Surrogate-model predictions

| formula | functional | remark | work of separation [J/m^2] |
|---|---|---|---|
| Pmc21 ScAlN2(110) [wurtzite (10-10)] on Im-3 IrAs3(110) | estimated r2SCAN+rVV10 | - | 1.52 |
| potassium magnesium fluoride (100) with a SrNbO3(010) overlayer | estimated r2SCAN+rVV10 | this method failed a lab check: work of separation | 2.05 |